Estimated by a model fitted to DFT

When cubic Co2MnGa(110) with a tetragonal Ta2B(001) overlayer is calculated with ML-estimated r²SCAN+rVV10, the work of separation is 4.78 J/m².
When NaCl-type ThGe(100) with a tetragonal InBi(001) overlayer is calculated with ML-estimated r²SCAN+rVV10, the work of separation is 0.85 J/m².
When P21/m Ir4Si5(001) on Pm-3m TiRu(100) is calculated with ML-estimated r²SCAN+rVV10, the work of separation is 5.26 J/m².
We ran ML-estimated r²SCAN+rVV10 on the interface between Bi(0001) and CrB-type TaB(101) (remark: this method has passed no lab check, and failed one on pairs that react) and found that its work of separation is 1.51 J/m².
We ran ML-estimated r²SCAN+rVV10 on tetragonal Ba4As2O(101) with a hexagonal TiB2(0001) overlayer (remark: this method failed a lab check: work of separation) and found that its work of separation is 1.76 J/m².
We ran ML-estimated r²SCAN+rVV10 on I4/m Ti5Se4(100) on Fm-3m Na2O(111) (remark: this method failed a lab check: work of separation) and found that its work of separation is 0.23 J/m².
When the interface between Be(0001) and ζ-Fe2N-type Mo2C(110) is calculated with ML-estimated r²SCAN+rVV10 (remark: this method has passed no lab check, and failed one on pairs that react), the work of separation is 3.89 J/m².
We ran ML-estimated r²SCAN+rVV10 on cubic BaTe(100) with a cubic Nb3Ge(110) overlayer (remark: this method failed a lab check: work of separation) and found that its work of separation is 1.14 J/m².
When cubic NdB6(111) with a tetragonal NbP(101) overlayer is calculated with ML-estimated r²SCAN+rVV10, the work of separation is 1.97 J/m².
We ran ML-estimated r²SCAN+rVV10 on wurtzite-derived Zn2PN3(100) with an orthorhombic SiS2(100) overlayer and found that its work of separation is 0.37 J/m².
When rutile IrO2(110) with a β-WP2(010) overlayer is calculated with ML-estimated r²SCAN+rVV10, the work of separation is 1.99 J/m².
We ran ML-estimated r²SCAN+rVV10 on monoclinic CuAl(001) with a cubic YZn(110) overlayer and found that its work of separation is 2.76 J/m².
We ran ML-estimated r²SCAN+rVV10 on Ruddlesden-Popper Ba2ZrS4(001) with an orthorhombic PdGe(101) overlayer (remark: this method failed a lab check: work of separation) and found that its work of separation is 0.91 J/m².
When Cmcm Zr3AlN(001) on Pna21 BiInO3(010) is calculated with ML-estimated r²SCAN+rVV10 (remark: this method failed a lab check: work of separation), the work of separation is 3.99 J/m².
We ran ML-estimated r²SCAN+rVV10 on hexagonal Ti5Si3(0001) with a C15 NdPt2(100) overlayer and found that its work of separation is 3.94 J/m².
When cubic InAs(100) with a fcc Th(111) overlayer is calculated with ML-estimated r²SCAN+rVV10 (remark: this method failed a lab check: work of separation), the work of separation is 2.36 J/m².